Estimated by a model fitted to DFT

Compound; Functional; Remark; W_sep [J m⁻²]
P4132 Ta3Al2C(100)/I222 Ag2BaSnS4(001); surrogate r2SCAN+rVV10; this method failed a lab check: work of separation; 2.4
R-3m PdCoO2(0001)/P3121 Te(10-10); surrogate r2SCAN+rVV10; this method failed a lab check: work of separation; 2.95